Approximate values from a learned model for possibly hypothetical materials (not calculations):

compound	space group	case	method	remark	result
NaTaO3/K0.5Na0.5TaO3 heterojunction (substrate: AgNbO3(001))	-	-	an ML model of a dielectric-dependent hybrid+SOC	this method failed a lab check	band offset VBM(first layer) − VBM(second layer) -0.06 eV
RbTmS2(0001) on top of AlF3(0001)	-	-	ML-r2SCAN+rVV10 with HSE06 band edges	4f levels left out	band offset VBM(film) − VBM(substrate) 7.04 eV
Hf(0001)/Li2SiO3(100) stack	-	-	ML-r2SCAN+rVV10 with HSE06 band edges	-	n-type Schottky barrier height 1.98 eV
Cd(0001) on TiAl-ended Ti3AlC(001) (antiperovskite structure)	-	-	ML-r2SCAN+rVV10	this method failed a lab check	work of separation 1.77 J m⁻²
amorphous Sc64S24Ta12 oxynitride with 21% N	-	-	an ML model of a learned potential	-	mass density (ρ) 4.45 g/cm³
VIr3/diamond(001) contact	-	-	ML-r2SCAN with HSE06 band edges	this method failed a lab check	n-type Schottky barrier height 4.34 eV
Pb(001)/BeO(10−10) stack	-	-	ML-r2SCAN+rVV10 with HSE06 band edges	-	n-type Schottky barrier height 5.03 eV
IrIn/amorphous Al2O3	-	-	ML-DFT (r2SCAN)	a learned potential made the glass	unrelaxed work of separation 0.69 J m⁻²
P-3m1 SrMg2N2(10-11) on R-3m RbHoS2(0001)	-	-	ML-r2SCAN+rVV10	this method failed a lab check	work of separation 0.24 J m⁻²
WOF4	I4	Ta on W's site	ML-DD-RSH-CAM	further charges may be stable	E(−/0) - E_VBM 4.65 eV
triclinic Sc4As2O9(1-11) surface	P1, no. 1	from the bulk band edges	ML-hybrid DFT (HSE06)	-	E_vac − E_VBM 6.55 eV
hexagonal TiH2Br3	P6_3/mmc, no. 194	-	ML-r2SCAN+U+rVV10	-	estimated E_gap 1.57 eV
amorphous SiO2/HfO2 interface modified by an oxide layer of 75 at.% Pb and 25 at.% Y on a cation basis	-	-	ML-DFT (r2SCAN)	a learned potential made the glass; this method failed a lab check; the HfO2 is largely crystalline	Vth shift -0.797 V
trigonal HfAgRbF6	P312, no. 149	-	ML-hybrid DFT (HSE06)	-	estimated E_gap 5.32 eV
Co68Hf16Fe7P9 amorphous alloy (at.%)	-	-	ML-DFT (r2SCAN)	a learned potential made the glass	mass density (ρ) 10.05 g/cm³
hexagonal Zr3InN2	P6_3/mmc, no. 194	neutral V_Zr, μ_Zr at the Zr-rich limit	ML-DFT (r2SCAN)	-	formation energy 2.77 eV
cubic thorium(IV) phosphide (Th3P4)	I-43d, no. 220	(110) slab	ML-DFT (r2SCAN)	-	surface formation energy 1.26 J m⁻²
Rb3NaAs4O8	Pc	-	ML-hybrid DFT (HSE06)	-	electronic dielectric constant 2.75
SrSc2O4	Pnma	La on Sr's site	ML-r2SCAN with HSE06 band edges	further charges may be stable	E(0/+) - E_VBM 4.87 eV
orthorhombic Ni3Ta2	Cmcm, no. 63	-	ML-DFT (r2SCAN)	-	incompressibility 233 GPa
a-Si0.81Al0.19O0.272N1.089	-	-	ML-DFT (r2SCAN)	a learned potential made the glass	ε(0) 8.3
Fe(111) covered by CuAl(001)	-	-	ML-r2SCAN+rVV10	this method failed a lab check	work of separation 4.27 J m⁻²
monoclinic C14H14Cl2ReN2O	P2_1, no. 4	-	ML-r2SCAN+rVV10	-	estimated E_gap 1.78 eV
hexagonal Zn6PdPt	P-62m, no. 189	-	ML-DFT (r2SCAN)	-	estimated E_gap 0.00 eV